formula	theory	remark	low-frequency dielectric constant
glassy Ge25P36Te39	ML-r2SCAN	a learned potential made the glass	23.1
glassy 37.1Nb2O5–57.1HfO2–5.7In2O3 (mol%)	ML-r2SCAN	a learned potential made the glass	20.0
glassy Sb28Y14Se58	ML-r2SCAN	a learned potential made the glass	26.5
glassy Si75S25	ML-r2SCAN	a learned potential made the glass	10.9
glassy 56.9La2O3–26.6Al2O3–16.5SiO2 (mol%)	ML-r2SCAN	a learned potential made the glass	18.9
amorphous B55Co45 oxide	ML-r2SCAN	a learned potential made the glass	7.5
amorphous Sb64Ga18Si11In7 oxide	ML-r2SCAN	a learned potential made the glass	12.7
glassy Ga38Ge7Se44Te11	ML-r2SCAN	a learned potential made the glass	13.4
glassy 53SiO2–15.7Al2O3–26.5TiO2–4.8B2O3 (mol%)	ML-r2SCAN	a learned potential made the glass	6.66
amorphous Zr80Si20 oxide	ML-r2SCAN	a learned potential made the glass	18.7
glassy Ge29Se61Te10	ML-r2SCAN	a learned potential made the glass	9.2
amorphous Ti61La36Ta3 oxide	ML-r2SCAN	a learned potential made the glass	26.5
amorphous B42Si58 at 3.016 g/cm³	ML-r2SCAN	a learned potential made the glass	22.0
amorphous Si86B14 oxynitride with 21% N	ML-r2SCAN	a learned potential made the glass	4.43
glassy Cu43C30Si27 (ρ = 3.314 g/cm³)	ML-r2SCAN	a learned potential made the glass	16.0
glassy 87.6HfO2–12.4In2O3 (mol%)	ML-r2SCAN	a learned potential made the glass	18.6